# Approximate values from a learned model

When Ba₄Zn₂Ga₂Ir₂O₁₃ [#25] is calculated with ML-hybrid DFT (HSE06), the predicted band gap is 1.1 eV.

We ran ML-HSE06+SOC on Si0.15625Ge0.71875Sn0.125/Si0.9375Sn0.0625 on Si(001) (remark: this method failed a lab check) and found that its hole barrier from the first layer into the second is 0.9 eV.

We ran ML-DFT (r2SCAN) on La2CuSbS5 [Ima2] (remark: without LO-TO splitting) and found that its top optical phonon is 347 cm-1.

We ran ML-DFT (r2SCAN) on Sr₂Ag(AsO₄)₂ [#11] (T = 300 K) and found that its isotopically pure lattice thermal conductivity is 1.6 W/(m K).

When Y₂SnTeO₈ [#65] (T = 300 K) is calculated with ML-DFT (r2SCAN), the isotopically pure lattice thermal conductivity is 15 W/(m K).

When Fe₃(AsS₄)₂(SH)₂ [#14] is calculated with ML-hybrid DFT (HSE06), the electronic permittivity is 6.3.

When a Cs₂TeH₆(100) slab [#225] is calculated with ML-r2SCAN+rVV10, the surface energy is 0.2 J/m2.

When NaLiAs₂S₄ [#1] is calculated with ML-hybrid DFT (HSE06), the predicted band gap is 2.0 eV.

When Y₁₁Ga₅Se₃S₂₁ [#121] is calculated with ML-DFT (r2SCAN) (remark: without LO-TO splitting), the top optical phonon is 389 cm-1.

When Ba₄RhAsBr₂ [#10] is calculated with ML-r2SCAN+rVV10, the bulk modulus is 29 GPa.

When bismuth vacancy diffusion in Bi [#166] (path: the easiest) is calculated with ML-r2SCAN+rVV10 on a learned potential's paths, the migration barrier is 0.3 eV.

We ran ML-DFT (r2SCAN) on ScB₅S₉ [#14] and found that its bulk modulus is 22 GPa.

When the CoCl₂ homobilayer is calculated with ML-r2SCAN+rVV10 (remark: this method failed a lab check), the work of separation is 0.21 J/m².

We ran ML-r2SCAN+U on LaF₃ [#15] and found that its predicted band gap is 7.1 eV.

We ran an ML model of a dielectric-dependent hybrid+SOC on the junction between β-(Al₀.₃₇₅Ga₀.₆₂₅)₂O₃ and β-(Al₀.₇₅Ga₀.₂₅)₂O₃ (substrate: β-Al₀.₅Ga₁.₅O₃(2̄01)) (remark: this method failed a lab check) and found that its hole barrier from the first layer into the second is 0.3 eV.

We ran ML-DFT (r2SCAN) on K4ZnNiF12 [Cmce] and found that its shear modulus is 14 GPa.

When SbNb on amorphous Al2O3 is calculated with ML-DFT (r2SCAN) (remark: a learned potential made the glass; this method failed a lab check), the effective work function is 4.6 eV.

We ran ML-DFT (r2SCAN) on Ca4Sc4TaVIn24 [P4mm] and found that its shear modulus is 32 GPa.

When the junction between InAlP (In fraction 0.125) and AlAs (substrate: In₀.₁₈₇₅Al₀.₈₁₂₅As(001)) is calculated with ML-HSE06+SOC (remark: this method failed a lab check), the electron barrier from the first layer into the second is 0.3 eV.

We ran ML-r2SCAN with HSE06 band edges on a Ni₃Sn₄/H-terminated diamond(111) Schottky junction (remark: this method failed a lab check) and found that its electron barrier is 4.9 eV.

We ran ML-DFT (r2SCAN) on the point defect V_O⁰ in K₂₄Ni₈O₃₃ [#42] (O-rich growth conditions) and found that its defect formation energy is 0.0 eV.

When amorphous Ge17Sb4Te79 is calculated with ML-r2SCAN+D3 (remark: a learned potential made the glass), the predicted gap without tail states is 0.9 eV.

We ran ML-r2SCAN+rVV10 on amorphous gallium titanium oxide (Ti/(Ga+Ti) = 0.31) (remark: a learned potential made the glass) and found that its formation energy is -2.5 eV/atom.

When Mg3Al3NbMo2O14 [P321] is calculated with ML-DFT (r2SCAN), the static permittivity is 14.

We ran ML-HSE06+SOC on AlAs0.8125P0.1875/In0.1875Ga0.8125P on GaP(001) (remark: this method failed a lab check) and found that its hole barrier from the first layer into the second is -0.1 eV.

When NdTh₄Ni₂Bi₄ [#139] is calculated with ML-r2SCAN+rVV10, the shear modulus is 38 GPa.

We ran ML-DFT (PBEsol) on Ba₃ReN₃ [#176] and found that its energy of formation is -0.7 eV/atom.

We ran ML-DFT (r2SCAN) on the (110) surface of YScMgAg [P4mm] and found that its surface energy is 1.1 J/m2.

When LaSnPSO7 [Pc] (at 300 K) is calculated with ML-DFT (r2SCAN), the isotopically pure lattice thermal conductivity is 1.1 W/(m K).

When bilayer LuAgP2Se6 is calculated with ML-r2SCAN+rVV10 (remark: this method failed a lab check), the work of separation is 0.26 J/m².

We ran ML-r2SCAN+rVV10 on a learned potential's paths on interstitial tellurium (Teᵢ) diffusion in ordered Hg₀.₇₅Mg₀.₂₅Te [#215] (path: the easiest) and found that its migration barrier is 0.1 eV.

When Ca₇MnW₈S₁₆O₈ [#8] is calculated with ML-hybrid DFT (HSE06), the predicted band gap is 1.8 eV.